Estimates, from a fitted model

For each compound: ML-estimated fundamental band gap [eV]; ML-estimated high-frequency dielectric constant; ML-estimated volume per atom [Å³/atom]; ML-estimated highest phonon frequency [cm^-1]
EuBSb₂O₈, 3.00 3.59 12.35 1092
AgC2KN2Se2, 3.45 3.60 22.7 1933
Ag₁₁Na₃Se₁₆, 1.12 9.7 23.2 222
Hg₆Rb₂S₇, 1.60 6.1 26.5 323
GaSiAgTe₃.₉₇Se₀.₀₃, 1.47 9.4 29.6 353
GdRbTe₂O₆, 3.62 3.71 17.78 765
TmBr₃ (P6₃/m, hexagonal), 5.14 3.36 34.1 212
SnAg₂In₂Se₆, 1.30 7.7 26.6 243
Zr₀.₀₈Ag₀.₉₂Hg₂AlTe₄, 0.77 9.8 31.2 311
K₃.₈Rb₀.₂CdCl₆, 5.56 2.50 28.8 249
Cs₅P₅S₁₂, 3.11 3.72 30.4 617
Sr2ZnO3, 4.15 3.65 14.95 585
BaSnTe₅Ag₂O₁₆, 3.01 4.07 14.91 784
K₀.₉₂Cs₀.₀₈LaS₂, 3.78 4.41 29.3 246
Cu₃GeO₄, 1.56 5.2 11.86 722
NaGaSn₂S₆, 2.59 5.1 24.3 404
Bi₂Se₂.₉O₀.₁, 0.40 21.8 27.9 225
LiIn₂SiAgTe₆, 1.23 8.0 31.3 417
P₂Se₂O₉, 4.88 3.33 12.75 1128
B₃Ga₃Hg₃Rh₄S₁₈, 1.84 7.7 19.06 746
AlBa₂Se₅As, 2.07 6.0 28.9 396
K4SnSe4, 2.27 3.86 34.0 238
SnIn₂Na₂Se₆ (Cc, monoclinic), 2.20 5.3 29.4 266
Cs13.16K0.84ZnGe16, 1.38 7.8 38.6 295
KZn2InBr2O3, 4.42 2.90 22.9 728
Zr₂Ga₂O₇, 4.83 4.23 11.16 841
OsP1.8Si0.2, 1.05 15.6 14.60 555
Rb₁.₅Na₀.₅WS₄, 2.47 4.18 28.7 498
CdBBrO₂, 4.19 3.40 15.28 1344
LiInCl₄O₁₂, 6.25 2.76 14.63 1130
NbRbS₂O₇, 3.77 3.21 15.68 1135
Cu₂In₅Cs₃S₁₀, 2.13 4.80 27.4 361